# Estimates from a network trained on simulations for possibly hypothetical materials (not first-principles results)

AlZnNi5Pt7Au (Pm) | ML-r2SCAN meta-GGA | bandwidth of hyperbolic dispersion: 0.000 eV
Y5Sb4S (No. 71) | ML-r²SCAN+rVV10 | bandwidth of hyperbolic dispersion: 0.000 eV
LaPt4Ga (No. 65) | ML-r2SCAN meta-GGA | bandwidth of hyperbolic dispersion: 0.000 eV
Ba2Pd4CuGa3 (No. 115) | ML-r2SCAN meta-GGA | bandwidth of hyperbolic dispersion: 0.000 eV
CaSn2Al (No. 63) | ML-r2SCAN meta-GGA | bandwidth of hyperbolic dispersion: 0.257 eV
La2Pd3ZnAs4 (No. 115) | ML-r2SCAN meta-GGA | bandwidth of hyperbolic dispersion: 0.000 eV
Tl3S (No. 162) | ML-r2SCAN meta-GGA | bandwidth of hyperbolic dispersion: 0.000 eV
Ba5Cd2Sb5F (No. 63) | ML-r²SCAN+rVV10 | bandwidth of hyperbolic dispersion: 0.000 eV
HfPd2Ga (No. 123) | ML-r2SCAN meta-GGA | bandwidth of hyperbolic dispersion: 0.000 eV
Pt4Bi3 (No. 139) | ML-r2SCAN meta-GGA | bandwidth of hyperbolic dispersion: 0.000 eV
RhVSb2 (No. 139) | ML-r²SCAN+rVV10 | bandwidth of hyperbolic dispersion: 0.000 eV
Co2PtSi (No. 123) | ML-r2SCAN meta-GGA | bandwidth of hyperbolic dispersion: 0.000 eV